Task: estimate the ML-HSE06 result for CsCd2I5 in Cmcm.
Answer: estimated E_gap 2.85 eV

Q: What does ML-HSE06 give for NaGeBiCO6 in P2_1?
A: The estimated E_gap is 4.59 eV.

Task: estimate the ML-G0W0 with spin-orbit coupling result for ZrCoKS3 in P2_1/m.
Answer: estimated E_gap 1.04 eV

Q: What does ML-HSE06 give for BaLaNbO5 in P-1?
A: The estimated E_gap is 4.91 eV.

Q: What does ML-HSE06+D3 give for In3BN4 in P63mc?
A: The estimated E_gap is 1.52 eV.

Q: What does ML-GW (G0W0@r²SCAN) give for SnGeSeS5 in Ima2?
A: The estimated E_gap is 2.43 eV.

Task: estimate the ML-GW (G0W0@HSE06) result for Lu3Gd5O12 in R-3.
Answer: estimated E_gap 6.15 eV

Task: estimate the ML-HSE06 result for HfScLiO4 in P4/mcc.
Answer: estimated E_gap 5.03 eV

Q: What does ML-HSE06 give for Ba2N2S in I4_1/amd?
A: The estimated E_gap is 1.33 eV.

Q: What does ML-HSE06 give for Ca4SiO6 in P3?
A: The estimated E_gap is 5.23 eV.

Task: estimate the ML-HSE06 result for Sc2MgO4 in Fd-3m.
Answer: estimated E_gap 5.71 eV

Task: estimate the ML-HSE06 result for IrNiY6 in Pmc2_1.
Answer: estimated E_gap 0.00 eV